Approximate values: calculated results with some random noise added.

For Co migration by the interstitial mechanism in HfO2 (Pca21, polar orthorhombic, charge 0, unpaired electrons: 1), approximate r2SCAN gives the migration barrier along [0 0 1] as 1.98 eV.
The predicted migration barrier along [0 0 1] for K migration by the interstitial mechanism in SnO2 (P42/mnm, rutile, charge +1), using approximate r2SCAN, is 0.41 eV.
Going by approximate HSE06, the barrier to long-range migration in three dimensions for interstitial P diffusion in cubic GaAs (gallium(III) arsenide) (No. 216, zinc-blende, charge state -1) should be 0.6 eV.
Question: For a Σ11(113) Rh grain boundary with H segregated to interstitial site 1, what is the E_seg per defect in approximate r2SCAN (VASP, on a learned potential's structure, grain ang: 15, mesh ang: 45, relaxed ang: 9)? Answer: about 0.00 eV.
For a system consisting of 1L-PtSe2/1L-MoxW1−xS2 (x = 0.25) (remark: this method failed a lab check: barrier for holes), the approximate r2SCAN+rVV10 with HSE06 band edges valence band lineup (Mo0.25W0.75S2 measured from PtSe2) is 0.03 eV.
In the case of the (V_O + F_O) complex in orthorhombic HfO2 (hafnia) (No. 29), the binding energy of the complex for (F_O–V_O)[0] from F_O[+1] + V_O[-1] (isolated defects minus complex) from approximate PBE0 is 0.04 eV.
Property: maximum saddle-point energy of jumps in which the solute moves; system: diffusion of O-site N via O vacancies in tetragonal HfSiO4 (hafnium orthosilicate) (No. 141, zircon-type, charge state -1) (remark: At the highest saddle the closed shell isn't the lowest electronic state); approximate HSE06 value: 4.4 eV.
Our approximate r2SCAN estimate of the vacancy formation energy for diffusion of Ru-site Cr via Ru vacancies in hexagonal Ru (ruthenium metal) (No. 194, hcp) is about 2.9 eV.
